Estimated by a model fitted to DFT

{"formula": "V3B2(201) on top of Co2MnGe(110)", "xc": "ML-estimated r2SCAN+rVV10", "work of separation [J/m²]": 5.23}
{"formula": "CuSe2(101) on top of CdZnTe2(100) [zincblende (110)]", "xc": "ML-estimated r2SCAN+rVV10", "remark": "this method failed a lab check: work of separation", "work of separation [J/m²]": 0.35}
{"formula": "Hf2Ge(101) on top of LaCuOSe(101)", "xc": "ML-estimated r2SCAN+rVV10", "remark": "this method failed a lab check: work of separation", "work of separation [J/m²]": 1.78}
{"formula": "I4/mmm MoSi2(101) on Fm-3m GeTe(100)", "xc": "ML-estimated r2SCAN+rVV10", "remark": "this method failed a lab check: work of separation", "work of separation [J/m²]": 1.5}
{"formula": "B(01-12) on top of Ar(110)", "xc": "ML-estimated r2SCAN+rVV10", "work of separation [J/m²]": 0.21}
{"formula": "TiAl(101) on top of Ni2B(101)", "xc": "ML-estimated r2SCAN+rVV10", "work of separation [J/m²]": 4.51}
{"formula": "Mo3Ge(110) on top of ScSi(010)", "xc": "ML-estimated r2SCAN+rVV10", "work of separation [J/m²]": 3.69}
{"formula": "Mo2GaC(0001) on top of YAlO3(110)", "xc": "ML-estimated r2SCAN+rVV10", "remark": "this method failed a lab check: work of separation", "work of separation [J/m²]": 1.83}
{"formula": "Mg3NF3(100) on top of BaMg2Bi2(0001)", "xc": "ML-estimated r2SCAN+rVV10", "work of separation [J/m²]": 0.83}
{"formula": "Cr(110) bonded to ZnF2(110)", "xc": "ML-estimated r2SCAN+rVV10", "remark": "this method failed a lab check: a work of adhesion's change between two substrates", "work of separation [J/m²]": 1.17}
{"formula": "NiAl(111) on top of Ca(111)", "xc": "ML-estimated r2SCAN+rVV10", "work of separation [J/m²]": 2.86}
{"formula": "Mo(111) on top of MoP2(021)", "xc": "ML-estimated r2SCAN+rVV10", "work of separation [J/m²]": 3.63}
{"formula": "hexagonal La(0001) on top of LaPt2(111)", "xc": "ML-estimated r2SCAN+rVV10", "work of separation [J/m²]": 2.64}
{"formula": "LaGa2(10-11) on top of Cu2ZnSiTe4(110)", "xc": "ML-estimated r2SCAN+rVV10", "remark": "this method failed a lab check: work of separation", "work of separation [J/m²]": 1.06}
{"formula": "P42/mnm TaO2(110) on P-3m1 TiTe2(0001)", "xc": "ML-estimated r2SCAN+rVV10", "work of separation [J/m²]": 0.5}
{"formula": "P6/mmm ThIr5(10-10) on Fddd TiSi2(111)", "xc": "ML-estimated r2SCAN+rVV10", "work of separation [J/m²]": 4.19}
{"formula": "Pm-3m MgAg(110) on Pa-3 CuS2(110)", "xc": "ML-estimated r2SCAN+rVV10", "work of separation [J/m²]": 1.91}
{"formula": "Ti6O(0001) on top of HoTe(100)", "xc": "ML-estimated r2SCAN+rVV10", "work of separation [J/m²]": 2.21}
{"formula": "LaYO3(100) on top of KErS2(10-14)", "xc": "ML-estimated r2SCAN+rVV10", "work of separation [J/m²]": 0.94}
{"formula": "MnPt(001) on top of YPt2(100)", "xc": "ML-estimated r2SCAN+rVV10", "work of separation [J/m²]": 3.82}
{"formula": "MgGeN2(010) on top of LaGaO3(100)", "xc": "ML-estimated r2SCAN+rVV10", "work of separation [J/m²]": 1.73}
{"formula": "NbO(100) on top of NbIr(110)", "xc": "ML-estimated r2SCAN+rVV10", "work of separation [J/m²]": 4.43}
{"formula": "Ti3Al(10-10) on top of SrAg5(10-10)", "xc": "ML-estimated r2SCAN+rVV10", "work of separation [J/m²]": 2.76}
{"formula": "Zr(0001) on LiNbO3(11−20) (lithium niobate structure)", "xc": "ML-estimated r2SCAN+rVV10", "remark": "this method failed a lab check: a work of adhesion's change between two substrates", "work of separation [J/m²]": 2.89}